Machine-learning estimates, not calculations

{"formula": "Pnma BaI2(001) on Immm Na2PtO2(011)", "xc": "estimated r2SCAN+rVV10", "separation work [J m⁻²]": 0.4}
{"formula": "Nb2B3(010) grown on CuNbO3(110)", "xc": "estimated r2SCAN+rVV10", "remark": "this method failed a lab check: work of separation", "separation work [J m⁻²]": 2.83}
{"formula": "YPd3(100) grown on lead telluride (100)", "xc": "estimated r2SCAN+rVV10", "remark": "this method failed a lab check: work of separation", "separation work [J m⁻²]": 1.81}
{"formula": "TaNi2(001) grown on Ti2AlC(0001)", "xc": "estimated r2SCAN+rVV10", "separation work [J m⁻²]": 4.92}
{"formula": "iron(110) coating on boron nitride (110) (zinc blende type)", "xc": "estimated r2SCAN+rVV10", "remark": "this method failed its lab check", "ideal work of separation (W_sep) [J m⁻²]": 2.52}
{"formula": "I4/mcm W2B(211) on Fd-3m Ge(100)", "xc": "estimated r2SCAN+rVV10", "remark": "this method failed a lab check: work of separation", "separation work [J m⁻²]": 2.85}
{"formula": "TaRuSb(110) grown on hafnium triselenide (001)", "xc": "estimated r2SCAN+rVV10", "separation work [J m⁻²]": 1.43}
{"formula": "LaZn5(0001) grown on boron subarsenide (0001)", "xc": "estimated r2SCAN+rVV10", "remark": "this method failed a lab check: work of separation", "separation work [J m⁻²]": 2.76}
{"formula": "scandium diboride (0001) grown on barium germanate (001)", "xc": "estimated r2SCAN+rVV10", "remark": "this method failed a lab check: work of separation", "separation work [J m⁻²]": 1.12}
{"formula": "I4/m Ti5Te4(110) on Fm-3m Pd(111)", "xc": "estimated r2SCAN+rVV10", "separation work [J m⁻²]": 2.6}
{"formula": "SrAg5(0001) grown on pentaniobium trisilicide (110)", "xc": "estimated r2SCAN+rVV10", "separation work [J m⁻²]": 2.52}
{"formula": "palladium(110) grown on hexagonal cobalt(10-10)", "xc": "estimated r2SCAN+rVV10", "separation work [J m⁻²]": 4.11}
{"formula": "calcium fluoride (110) grown on silver indium oxide (01-12)", "xc": "estimated r2SCAN+rVV10", "separation work [J m⁻²]": 0.75}
{"formula": "cadmium(0001) coating on zircon-structured hafnium silicate (100)", "xc": "estimated r2SCAN+rVV10", "remark": "this method failed a lab check: a work of adhesion's change between two substrates", "ideal work of separation (W_sep) [J m⁻²]": 0.49}
{"formula": "Fd-3m HfW2(100) on Pnma Ir2Si(010)", "xc": "estimated r2SCAN+rVV10", "separation work [J m⁻²]": 5.44}
{"formula": "nickel(II) sulfide (11-20) grown on zinc cyanamide (110)", "xc": "estimated r2SCAN+rVV10", "remark": "this method failed a lab check: work of separation", "separation work [J m⁻²]": 0.43}
{"formula": "AlB2-type yttrium disilicide (10-10) grown on SrMg(100)", "xc": "estimated r2SCAN+rVV10", "separation work [J m⁻²]": 1.79}
{"formula": "CoPt(001) grown on trigonal lanthanum oxide (0001)", "xc": "estimated r2SCAN+rVV10", "remark": "this method failed a lab check: work of separation", "separation work [J m⁻²]": 1.58}
{"formula": "Cu3Au(110) grown on antimony trisulfide (101)", "xc": "estimated r2SCAN+rVV10", "remark": "this method failed a lab check: work of separation", "separation work [J m⁻²]": 1.37}
{"formula": "titanium monoselenide (10-10) grown on Na2PtO2(010)", "xc": "estimated r2SCAN+rVV10", "remark": "this method failed a lab check: work of separation", "separation work [J m⁻²]": 0.75}
{"formula": "ditungsten boride (001) grown on PtSn2(111)", "xc": "estimated r2SCAN+rVV10", "separation work [J m⁻²]": 2.73}
{"formula": "Fm-3m Co2MnSi(110) on R-3m KLuS2(10-14)", "xc": "estimated r2SCAN+rVV10", "remark": "this method failed a lab check: work of separation", "separation work [J m⁻²]": 0.95}
{"formula": "scandium aluminate (001) grown on yttrium tantalate (010)", "xc": "estimated r2SCAN+rVV10", "separation work [J m⁻²]": 1.26}
{"formula": "tantalum(110) grown on Ti2GaC(0001)", "xc": "estimated r2SCAN+rVV10", "separation work [J m⁻²]": 4.85}